Predictions of a model fitted to DFT for known or invented materials

crystal; symmetry; case; method; remark; result
V4Mo2Pt3; Immm; neutral Mo vacancy, Mo-rich; ML-r²SCAN; -; defect formation enthalpy ΔHf 2.47 eV
1L-WS₂ supported on vanadium nitride (100); -; -; ML-r2SCAN+rVV10 with HSE06 band edges; this method failed a lab check; barrier height ΦBn 0.30 eV
Sr₂SiO₄; Fd3̄m; Si on the Sr site (Si_Sr); ML-DD-RSH-CAM; further charges may be stable; (0/−) CTL above the VBM 5.85 eV
HoGaO₃; R3̄c; -; ML-r²SCAN; 4f levels left out; estimated band gap Eg 4.70 eV
amorphous W₈₄Zn₁₆; -; -; ML-r²SCAN; a learned potential made the glass; mass per unit volume 16.65 g/cm^3
Hf4Zn3Pb3O17; P-421m; -; ML-HSE; -; ε∞ 4.52
amorphous Si₀.₇₂Ti₀.₂₈O₁.₄₅₅N₀.₃₆₄; -; -; ML-r2SCAN+rVV10; a learned potential made the glass; Young's modulus of elasticity 97 GPa
MgWNF₅; Cm; -; ML-HSE; -; static dielectric constant ε0 5.41
crystalline RuW on amorphous HfO2; -; -; ML-r²SCAN; a learned potential made the glass; unrelaxed work of separation 2.66 J m⁻²
cadmium sulfide (0001)/ZrIr₂ interface; -; -; ML-r²SCAN; -; interfacial energy 0.19 J m⁻²
HfNI bilayer; -; -; ML-r2SCAN+rVV10; this method failed a lab check; work of separation W_sep 0.277 J m⁻²
β-AlIn0.25Ga0.75O3/β-Al0.5In0.5GaO3 on β-In0.5Ga1.5O3(−201); -; -; an ML model of a dielectric-dependent hybrid + spin-orbit coupling; this method failed a lab check; CBO (β-Al₀.₅In₀.₅GaO₃ − β-AlIn₀.₂₅Ga₀.₇₅O₃) -0.35 eV
Na₂BeSiH₆; C2/c; -; ML-r²SCAN; -; estimated band gap Eg 3.13 eV
zinc oxide (0001̄)/ZrCr₂ interface; -; -; ML-r²SCAN; -; interfacial energy -3.30 J m⁻²
Ba2HgF6; P-3m1; -; ML-r2SCAN+U; -; heat of formation -3.38 eV/atom
LiAlSi₂As₄; F222; -; ML-r²SCAN; -; r2SCAN high-frequency relative permittivity 9.6
Ni₂NbSbO₆; P2₁/c; (101̄) slab, from the bulk band edges; ML-HSE; -; ionisation energy 6.32 eV
BaCaNbN₃; P2₁/c; at a temperature of 300 K; ML-r²SCAN; -; lattice contribution to thermal conductivity in the isotopically pure limit 2.63 W/mK
In in Pd at 700 K; -; -; ML-r²SCAN; -; free energy of solute segregation to grain boundaries -0.10 eV
SrCa₂N₂; C2/m; neutral missing N atom (v_N), N-rich regime; ML-r²SCAN; -; defect formation enthalpy ΔHf 2.32 eV
Co₉Ni₃Ag₄Ge₄; Amm2; -; ML-r²SCAN; -; heat of formation 0.05 eV/atom
Mg3ZnSe4; P-43m; -; ML-r2SCAN+rVV10; -; hole effective mass 1.16 m0
Sr4InTaO8; Cmmm; -; ML-r²SCAN; -; average lattice thermal conductivity κL at room temperature without isotope scattering (Boltzmann transport equation, r2SCAN) 2.13 W/mK
Al₂TeS₂; I4₁md; -; ML-r2SCAN+rVV10; without LO-TO splitting; highest-frequency Γ mode without LO–TO splitting 497 cm⁻¹